The ML-estimated rigidity modulus of Hf₂SnS₄O₁₈, for what it's worth, is 41.7 gigapascals.